Estimates from a network trained on simulations (not simulated directly):

We ran ML-r2SCAN meta-GGA on Sc and Hf on each other's sites in Mg6ScHf5N12 (P2/m) (charge: 0) and found that its swap energy ΔE_swap for two nearby atoms is -0.4 eV.
We ran ML-DD-RSH-CAM on Al2CdSi2MoO11 (P1) and found that its predicted VBM–CBM gap is 6.4 eV.
We ran ML-r2SCAN+rVV10 with HSE06 band edges on the cubic silicon(110)/c-BN(100) interface, lattice match 2 and found that its valence-band offset (Si minus BN) is 2.3 eV.
We ran ML-r2SCAN meta-GGA on the largely disordered Al3Co/silica interface (remark: a learned potential made the glass) and found that its rigid work of separation is 0.9 J/m2.